Estimates for ideal, clean interfaces

crystal & theory & remark & result \\
\hline
β′-TaRu(110)/rhombohedral KDyS2(0001) & estimated r2SCAN+rVV10 & this method failed a lab check: work of separation & work of separation (WoS) 0.4 J/m^2 \\
Pnma Cr3C2(101) on I41/amd ScPO4(100) & estimated r2SCAN+rVV10 & this method failed a lab check: work of separation & work of separation (WoS) 1 J/m^2 \\
P-31c Ti3O(0001) on P63/mmc LiO(0001) & estimated r2SCAN+rVV10 & this method failed a lab check: work of separation & work of separation (WoS) 11.9 J/m^2 \\
Sn(100)/rutile-type OsO2(101) stack & estimated r2SCAN+rVV10 & this method has passed no lab check, and failed one on pairs that react & interfacial cleavage energy 1.3 J/m^2 \\
rhombohedral Ba3Nb2O8(0001)/orthorhombic TlI(010) & estimated r2SCAN+rVV10 & - & work of separation (WoS) 0.5 J/m^2 \\
Pnma TiSi(210) on P6222 TaGe2(10-10) & estimated r2SCAN+rVV10 & - & work of separation (WoS) 2.8 J/m^2 \\
D03 Fe3Si(111)/fcc Co(111) & estimated r2SCAN+rVV10 & - & work of separation (WoS) 4.6 J/m^2 \\
L12 HfIr3(111)/monoclinic TaSb2(10-1) & estimated r2SCAN+rVV10 & - & work of separation (WoS) 2.5 J/m^2 \\